Surrogate-model predictions

Crystal	Theory	Remark	Result
CuAu(101)/TiO2-terminated BaTiO₃(001) (cubic perovskite structure) stack	ML-estimated r2SCAN+rVV10	this method failed a lab check: a work of adhesion's change between two substrates	interfacial cleavage energy 1.19 J m⁻²
cubic ScB₁₂(111)/cubic Fe₄N(111)	ML-estimated r2SCAN+rVV10	-	work of separation (WoS) 6.23 J m⁻²
α-Th(111)/face-centered cubic Ni(100)	ML-estimated r2SCAN+rVV10	-	work of separation (WoS) 4.24 J m⁻²
La(001)/BaO-terminated BaZrO₃(001) (cubic perovskite structure) stack	ML-estimated r2SCAN+rVV10	this method failed a lab check: a work of adhesion's change between two substrates	interfacial cleavage energy 1.09 J m⁻²